## BiCr2TaO8 in Cmmm
ML-r2SCAN+U results
hole eff. mass: 4 mₑ

## ZnAl10O16 in R3m
ML-r2SCAN+rVV10 results
hole eff. mass: 5 mₑ

## ZnSb2F8 in C2/m
ML-r2SCAN results
hole eff. mass: 2.7 mₑ

## GeRuTe in P2_1/c
ML-r2SCAN results
hole eff. mass: 0.7 mₑ

## Ta2Ag6Hg7Ge3O21 in R-3
ML-r2SCAN+rVV10 results
hole eff. mass: 4 mₑ

## SnTa2TeO10 in P1
ML-r2SCAN results
hole eff. mass: 4 mₑ

## BaCr5AgO5F8 in P2_1/c
ML-r2SCAN+U results
hole eff. mass: 17 mₑ

## Pt(RuO3)(SO4) in P2_1/m
ML-r2SCAN+U+rVV10 results
hole eff. mass: 2.7 mₑ

## Sr8Bi8O19 in P21/m
ML-r2SCAN results
hole eff. mass: 1.6 mₑ

## LaBi3O6 in Cm
ML-r2SCAN+rVV10 results
hole eff. mass: 2.4 mₑ

## K2NaSbCl6 in P2_1/c
ML-r2SCAN+rVV10 results
hole eff. mass: 6 mₑ

## RbSb(TeO4)2 in P3m1
ML-r2SCAN results
hole eff. mass: 2.5 mₑ

## Cs6ScCrF12 in P321
ML-r2SCAN+U results
hole eff. mass: 48 mₑ

## Ca2La2Tl3Br13 in C2
ML-r2SCAN+rVV10 results
hole eff. mass: 2.6 mₑ

## AlZrSbO6 in P4_2nm, carriers: holes
ML-HSE06 with spin-orbit coupling where it matters, averaged at 300 K, over all directions results
average hole effective mass (HSE06): 1.6 mₑ

## Cs2UCl4F2 in P-1
ML-r2SCAN+U+rVV10 results
hole eff. mass: 29 mₑ